Neural-network predictions for real and hypothetical materials (not simulated directly)

Task: estimate the ML-r2SCAN+rVV10 result for the Bi (011̄2)–monolayer Bi₂Te₃ interface.
Answer: unrelaxed W_sep 0.3 J/m²

Q: What does ML-r2SCAN+rVV10 give for the Zn (101̄0)–monolayer Sb₂Te₃ interface?
A: The unrelaxed W_sep is 0.4 J/m².

Task: estimate the ML-r2SCAN+rVV10 result for monolayer SnO on RuAl(110).
Answer: unrelaxed W_sep 2.0 J/m²

Task: estimate the ML-r2SCAN+rVV10 result for the RhTe₂–monolayer MoSSe (Se side down) interface.
Answer: unrelaxed W_sep 0.3 J/m²

Q: What does ML-r2SCAN+rVV10 give for monolayer TiS3 on Pb(111)?
A: The unrelaxed W_sep is 0.5 J/m².

Task: estimate the ML-r2SCAN+rVV10 result for monolayer h-BN on VS2.
Answer: unrelaxed W_sep 0.3 J/m²

Task: estimate the ML-r2SCAN+rVV10 result for the Ga (010)–monolayer SnS₂ interface.
Answer: unrelaxed W_sep 5.7 J/m²

Q: What does ML-r2SCAN+rVV10 give for monolayer PtSe2 on TiTe2?
A: The unrelaxed W_sep is 0.3 J/m².

Q: What does ML-r2SCAN+rVV10 give for the Td-MoTe₂–monolayer Sb₂Te₃ interface?
A: The unrelaxed W_sep is 0.3 J/m².

Task: estimate the ML-r2SCAN+rVV10 result for the PdTe₂–monolayer ZrS₂ interface.
Answer: unrelaxed W_sep 0.3 J/m²

Task: estimate the ML-r2SCAN+rVV10 result for the 1T-TaS₂–monolayer h-BN interface.
Answer: unrelaxed W_sep 0.3 J/m²

Q: What does ML-r2SCAN+rVV10 give for the MoSi₂ (110)–monolayer GeS interface?
A: The unrelaxed W_sep is 1.4 J/m².

Task: estimate the ML-r2SCAN+rVV10 result for monolayer α-In2Se3 (tetrahedral In down) on TiC(100).
Answer: unrelaxed W_sep 0.3 J/m²

Q: What does ML-r2SCAN+rVV10 give for monolayer GaTe on VS2?
A: The unrelaxed W_sep is 0.3 J/m².

Task: estimate the ML-r2SCAN+rVV10 result for monolayer SnS2 on Rh(100).
Answer: unrelaxed W_sep 5.8 J/m²

Task: estimate the ML-r2SCAN+rVV10 result for the Ti₃C₂Cl₂–monolayer WSe₂ interface.
Answer: unrelaxed W_sep 0.3 J/m²

Q: What does ML-r2SCAN+rVV10 give for the Nb₂CS₂–monolayer GaSe interface?
A: The unrelaxed W_sep is 0.3 J/m².

Task: estimate the ML-r2SCAN+rVV10 result for the Ca₂N–monolayer PdS₂ interface.
Answer: unrelaxed W_sep 2.2 J/m²

Q: What does ML-r2SCAN+rVV10 give for the MoSi₂ (110)–monolayer Bi₂Te₃ interface?
A: The unrelaxed W_sep is 1.1 J/m².

Task: estimate the ML-r2SCAN+rVV10 result for the Ta₂Se–monolayer HfSe₂ interface.
Answer: unrelaxed W_sep 0.4 J/m²

Task: estimate the ML-r2SCAN+rVV10 result for the Mo (110)–monolayer phosphorene interface.
Answer: unrelaxed W_sep 4.8 J/m²

Q: What does ML-r2SCAN+rVV10 give for monolayer PtS2 on Fe(110)?
A: The unrelaxed W_sep is 2.0 J/m².

Task: estimate the ML-r2SCAN+rVV10 result for monolayer MoSi2N4 on Al(110).
Answer: unrelaxed W_sep 0.3 J/m²

Q: What does ML-r2SCAN+rVV10 give for the Sb (011̄2)–monolayer h-BN interface?
A: The unrelaxed W_sep is 0.3 J/m².

Task: estimate the ML-r2SCAN+rVV10 result for the Sb (011̄2)–monolayer α-In₂Se₃ (tetrahedral In down) interface.
Answer: unrelaxed W_sep 0.3 J/m²

Q: What does ML-r2SCAN+rVV10 give for the Sb (011̄2)–monolayer PtS₂ interface?
A: The unrelaxed W_sep is 0.4 J/m².

Task: estimate the ML-r2SCAN+rVV10 result for the CoSi₂ (110)–monolayer phosphorene interface.
Answer: unrelaxed W_sep 1.9 J/m²

Q: What does ML-r2SCAN+rVV10 give for monolayer BiOBr on Pb(100)?
A: The unrelaxed W_sep is 0.3 J/m².

Task: estimate the ML-r2SCAN+rVV10 result for monolayer PdS2 on Pt(111).
Answer: unrelaxed W_sep 1.5 J/m²

Task: estimate the ML-r2SCAN+rVV10 result for the Co (0001)–monolayer SnSe interface.
Answer: unrelaxed W_sep 2.3 J/m²

Q: What does ML-r2SCAN+rVV10 give for the CoSi₂ (110)–monolayer GaSe interface?
A: The unrelaxed W_sep is 0.4 J/m².